Machine-learning estimates, not calculations

- P-3m1 PtSe2(0001) on P-62m CaAgAs(10-10): ML-r2SCAN+rVV10 (remark: this method failed a lab check: work of separation) work of separation (WoS) 0.79 J m-2
- orthorhombic YGe₃ (010)/tetragonal Cr₅B₃ (001) stack: ML-r2SCAN+rVV10 work of separation (WoS) 5.28 J m-2
- hexagonal NbN (10-10)/trigonal SrZn₂As₂ (0001) stack: ML-r2SCAN+rVV10 (remark: this method failed a lab check: work of separation) work of separation (WoS) 0.78 J m-2
- orthorhombic Ag₂SO₄ (011)/tetragonal TmOI (001) stack: ML-r2SCAN+rVV10 work of separation (WoS) 0.41 J m-2
- orthorhombic KAs (010)/orthorhombic ZnCl₂ (010) stack: ML-r2SCAN+rVV10 work of separation (WoS) 0.81 J m-2
- hexagonal Cd (0001)/cubic SnF₃ (100) stack: ML-r2SCAN+rVV10 (remark: this method failed a lab check: work of separation) work of separation (WoS) 0.3 J m-2
- Fd-3m Bi2Ru2O7(111) on Fm-3m Na2Se(111): ML-r2SCAN+rVV10 (remark: this method failed a lab check: work of separation) work of separation (WoS) 0.67 J m-2
- hexagonal NbSi₂ (0001)/cubic NdSe (100) stack: ML-r2SCAN+rVV10 work of separation (WoS) 1.92 J m-2
- Mo (110) on a NaCl (001) (rock salt structure) substrate: ML-r2SCAN+rVV10 (remark: this method failed a lab check: a work of adhesion's change between two substrates) interfacial cleavage energy 0.46 J m-2
- Pm-3n Mo3Si(111) on Fm-3m LaH2(111): ML-r2SCAN+rVV10 work of separation (WoS) 2.83 J m-2
- cubic Co (111)/cubic Ag (100) stack: ML-r2SCAN+rVV10 work of separation (WoS) 2.76 J m-2
- Im-3m Na(111) on P4/nmm AcOCl(001): ML-r2SCAN+rVV10 (remark: this method failed a lab check: work of separation) work of separation (WoS) 0.11 J m-2
- P63/mmc AlTi4N3(0001) on Pm-3m FeNi3(111): ML-r2SCAN+rVV10 work of separation (WoS) 5.56 J m-2
- cubic Cr₃Si (100)/cubic ScRh₃ (100) stack: ML-r2SCAN+rVV10 work of separation (WoS) 5.01 J m-2
- Ni (111) on a Ca-terminated CaTiO₃ (010) (orthorhombic perovskite structure) substrate: ML-r2SCAN+rVV10 (remark: this method failed a lab check: a work of adhesion's change between two substrates) interfacial cleavage energy 1.19 J m-2
- Ni (001) on a ScB₂ (10−11) (aluminium diboride structure) substrate: ML-r2SCAN+rVV10 (remark: this method has passed no lab check, and failed one on pairs that react) interfacial cleavage energy 4.22 J m-2
- cubic Mo₃Si (100)/HfO₂ (100) (Pca2₁) stack: ML-r2SCAN+rVV10 (remark: this method failed a lab check: work of separation) work of separation (WoS) 1.99 J m-2
- Tl (0001) on a GaPO₄ (01−12) (berlinite structure) substrate: ML-r2SCAN+rVV10 (remark: this method failed a lab check: a work of adhesion's change between two substrates) interfacial cleavage energy 0.34 J m-2
- Fm-3m Au(110) on R-3m SrCN2(11-20): ML-r2SCAN+rVV10 (remark: this method failed a lab check: work of separation) work of separation (WoS) 0.87 J m-2
- cubic TbMg (100)/monoclinic NbTe₂ (10-1) stack: ML-r2SCAN+rVV10 work of separation (WoS) 2.15 J m-2
- orthorhombic YF₃ (010)/tetragonal CdZnTe₂ (112) [zincblende (110)] stack: ML-r2SCAN+rVV10 work of separation (WoS) 0.32 J m-2
- cubic YNi₂ (100)/cubic LuMg (110) stack: ML-r2SCAN+rVV10 work of separation (WoS) 2.91 J m-2
- tetragonal In (101)/hexagonal WB₂ (10-12) stack: ML-r2SCAN+rVV10 work of separation (WoS) 2.07 J m-2
- cubic PdGa (110)/hexagonal LaZn₅ (11-21) stack: ML-r2SCAN+rVV10 work of separation (WoS) 2.78 J m-2
- P6/mmm CoSn(20-21) on P4132 Nb3Al2C(100): ML-r2SCAN+rVV10 work of separation (WoS) 3.17 J m-2
- orthorhombic PtGe₂ (110)/cubic CdTe (100) stack: ML-r2SCAN+rVV10 (remark: this method failed a lab check: work of separation) work of separation (WoS) 0.51 J m-2
- V(110) on Al-ended Ta2AlC(0001) (211 MAX structure): ML-r2SCAN+rVV10 (remark: this method has passed no lab check, and failed one on pairs that react) interfacial cleavage energy 4.03 J m-2
- tetragonal NbIr (100)/monoclinic Gd₃BiO₃ (100) stack: ML-r2SCAN+rVV10 (remark: this method failed a lab check: work of separation) work of separation (WoS) 2.88 J m-2
- tetragonal Ti₃Ge (110)/hexagonal Ti₅Si₃ (10-10) stack: ML-r2SCAN+rVV10 work of separation (WoS) 3.8 J m-2
- hexagonal PtSn (10-11)/cubic Ca (110) stack: ML-r2SCAN+rVV10 work of separation (WoS) 2.98 J m-2
- orthorhombic Y₃Ge₄ (001)/tetragonal CaMoO₄ (101) stack: ML-r2SCAN+rVV10 (remark: this method failed a lab check: work of separation) work of separation (WoS) 1.11 J m-2
- hexagonal ThNi₂ (0001)/hexagonal ZrNi₃ (0001) stack: ML-r2SCAN+rVV10 work of separation (WoS) 4.1 J m-2